Neither calculated nor measured, every value below is a machine-learned model's estimate of what the named method would find. Some random noise has been added.

The entry for the Na(110)/SnO(001) junction incorporating carbon at an areal density of 3.5 nm^-2 (remark: not checked against measurements) records the ML-predicted r2SCAN interfacial work of separation as 0.0 J/m^2.
If ML-predicted r2SCAN is used for an interface between VH2 and Si(001) containing silver at an interstitial site (remark: an idealized interface), the resulting dopant segregation energy (best interface site relative to the semiconductor interior, negative if the interface is preferred) is -1.9 eV.
Question: For Pt3Sn(111) in contact with AlF3(01-12) across an interface containing an amount of phosphorus equivalent to 0.90 ML (remark: this method failed a lab check: a work of adhesion's change between two substrates), what is the relaxed separation energy per unit area in ML-predicted r2SCAN+rVV10? Answer: 0.36 J/m^2.
The ML-predicted r2SCAN data give the bulk-to-interface transfer energy (dopant energy at the best interface site minus that in the semiconductor) for aluminum at a site normally held by Si sitting between the YB2 film and the Si(111) surface (remark: an idealized interface) as about -0.45 eV.
Going by ML-predicted HSE06, the binding energy of the complex (positive if bound) for neutral defects for a Br_{Si}-Fe_{Ge} pair in zinc-blende SiGe (F-43m, an ordered alloy) should be 2.00 eV.
Within ML-predicted HSE06, the binding energy (positive if they attract) (between neutral defects) for the W_i-Pd_Zr complex in ZrSiO4 (I41/amd, tetragonal) comes to 7.34 eV.
With the ML-predicted HSE06 functional, the E_b (> 0 is attractive) for neutral pair from neutral constituents for the C–In complex (C_{Ga}–In_{Ga}) in wurtzite gallium nitride works out to about 0.91 eV.
